| compound | symmetry | system | theory | remark | result |
|---|---|---|---|---|---|
| amorphous Sr₀.₇Nb₀.₃O₁.₄₅ in contact with 4H-SiC | - | - | ML-r2SCAN with hybrid band edges | a learned potential made the glass; this method failed a lab check | conduction band offset Ec(Sr₀.₇Nb₀.₃O₁.₄₅) − Ec(4H-SiC) -0.35 eV |
| Ni2GeO4 | Pbca | - | ML-r2SCANh | without LO-TO splitting | highest Γ-point phonon frequency 786 cm^-1 |
| Pd₆ZrNb | I4mm | - | ML-DFT (r2SCAN) | - | B0 196 GPa |
| PrTeI | Pmmn | N interstitial defect | an ML model of the study of a defect (r2SCAN+rVV10, against HSE06's band edges, with one trapped carrier's self-interaction removed) | further charges may be stable | defect formation enthalpy at mid-gap EF under the growth conditions most favourable to the defect 2.37 eV |